{"compound": "Sn(H2PO4)2·2H2O", "space_group": "P21/c", "method": "ML-HSE06", "predicted band gap [eV]": 6.20}